compound	space group	case	theory	remark	transition level above valence band (+1/0) [eV]
Li2Mg3SnP4	P-42m	P_i defect	ML-HSE06 hybrid DFT	further charges may be stable	1.0
FrKBeH4	Pnma	Be_i defect	ML-r2SCAN with HSE06 band edges	further charges may be stable	3.4
Bi2S3	C2/m	Bi_S defect	ML-HSE06 hybrid DFT	further charges may be stable	1.3
ScN	Fm-3m	Li_i defect	ML-r2SCAN with HSE06 band edges	further charges may be stable	0.9
BaMoO4	I41/a	Sc_Mo defect	ML-DD-RSH-CAM	further charges may be stable	3.5
Cu2(SeO3)2(SeO4)	Cmc21	F_O defect	ML-r2SCAN+rVV10 with HSE06 band edges	further charges may be stable	1.8
Mg4BeS5	I-4m2	interstitial S	ML-HSE06 hybrid DFT	further charges may be stable	0.7
ScSbTe3	Pnma	Zr_Sc defect	ML-r2SCAN+rVV10 with HSE06 band edges	further charges may be stable	1.0